Surrogate-model predictions

Crystal; Space group; Case; Functional; Remark; Result
rutile GeO2; -; Al_Ge–Mo_Ge complex; ML-HSE06 hybrid DFT; shallow levels aren't counted; transition level above valence band (0/-1) 3.42 eV
monoclinic ZrHfO4; Pc; Cd_Hf–Si_Zr complex, alloy in an ordered configuration; surrogate HSE06 hybrid DFT; -; binding energy (positive if they attract) (Cd_Hf(0) + Si_Zr(+1) → Cd_Hf–Si_Zr(+1)) 0.85 eV
low quartz (SiO2); -; Y_Si–V_Si complex; ML-estimated HSE06 hybrid DFT; -; binding energy (positive if they attract) (Y_Si(-1) + v_Si(0) → Y_Si–v_Si(-1)) 3.12 eV
wurtzite ZnO; P63mc; S on O's site next to Sb on Zn's site; surrogate HSE06 hybrid DFT; -; binding energy (positive if they attract) (Fermi level at mid-gap) -0.03 eV
hafnon (HfSiO4); -; Fe_Si–V_Si complex; ML-HSE06 hybrid DFT; shallow levels aren't counted; transition level above valence band (-2/-4) 3.41 eV
monoclinic HfO2; P21/c; H_i–Na_i complex; surrogate HSE06 hybrid DFT; -; binding energy (positive if they attract) (between neutral defects) 3.38 eV
3C-SiC; F-43m; N on C's site next to Sb on Si's site; ML-predicted HSE06 hybrid DFT; -; binding energy (positive if they attract) (N_C(+1) + Sb_Si(+1) + 2 e⁻ → N_C–Sb_Si(0)) 0.34 eV
zinc-blende CdTe; F-43m; O on Te's site next to interstitial H; ML-predicted HSE06 hybrid DFT; -; binding energy (positive if they attract) (Fermi level at the valence band's top) 0.86 eV
Ge; -; Mg_Ge–C_i complex; ML-HSE06 hybrid DFT; -; binding energy (positive if they attract) (Mg_Ge(-2) + C_i(+1) → Mg_Ge–C_i(-1)) 1.21 eV
2H-WSe2; P63/mmc; Mo_W–Sc_W complex; ML-HSE06 hybrid DFT; -; binding energy (positive if they attract) (Mo_W(0) + Sc_W(0) → Mo_W–Sc_W(0)) 0.02 eV
C; Fd-3m; Al migration by the interstitial mechanism, diamond-cubic, charge -1; estimated r2SCAN meta-GGA; -; migration barrier 3.15 eV
monoclinic Ga2O3; -; Nb_Ga–W_Ga complex; estimated HSE06 hybrid DFT; -; binding energy (positive if they attract) (Nb_Ga(+2) + W_Ga(+2) → Nb_Ga–W_Ga(+4)) -1.28 eV
α-BeO; -; Mg_Be–Ta_Be complex; estimated HSE06 hybrid DFT; -; binding energy (positive if they attract) (Mg_Be(0) + Ta_Be(+2) → Mg_Be–Ta_Be(+2)) 0.11 eV
β-Si3N4; P63/m; Al_Si–Zn_Si complex; surrogate HSE06 hybrid DFT; -; binding energy (positive if they attract) (Al_Si(0) + Zn_Si(0) + h⁺ → Al_Si–Zn_Si(+1)) 0.4 eV
ceria (CeO2); Fm-3m; Be_i–Co_i complex; estimated HSE06 hybrid DFT; -; binding energy (positive if they attract) (Be_i(0) + Co_i(0) → Be_i–Co_i(0)) 0.5 eV
ZnTe; -; P_Te–Re_Zn complex; ML-HSE06 hybrid DFT; shallow levels aren't counted; transition level above valence band (-1/-2) 2.2 eV
tetragonal SnO; P4/nmm; migration of the Mn interstitial, charge state 0; ML-r2SCAN meta-GGA; -; migration barrier 0.67 eV
rhombohedral AlLaO3; -; Na_La–Cr_i complex; ML-predicted HSE06 hybrid DFT; shallow levels aren't counted; transition level above valence band (+2/+1) 1.12 eV
GaN; -; Ga-vacancy-assisted migration of Ga-site Nb, charge state -2; surrogate r2SCAN meta-GGA; -; migration barrier 2.55 eV
GaSb; -; B_Ga–Li_Ga complex; estimated HSE06 hybrid DFT; -; binding energy (positive if they attract) (Fermi level at the conduction band's bottom) 0.03 eV
rhombohedral TaLiO3; R3c; O-vacancy-assisted migration of O-site S, charge state +2; surrogate HSE06 hybrid DFT; -; migration barrier 2.11 eV
MgO; -; I_O–Li_Mg complex; ML-predicted HSE06 hybrid DFT; shallow levels aren't counted; transition level above valence band (+2/+1) 0.82 eV
zinc-blende ZnS; F-43m; Zn-vacancy-assisted migration of Zn-site Y, charge state -1; ML-predicted r2SCAN meta-GGA; -; migration barrier 1.63 eV
Si; -; N_Si–Na_i complex; surrogate HSE06 hybrid DFT; -; binding energy (positive if they attract) (between neutral defects) 1.38 eV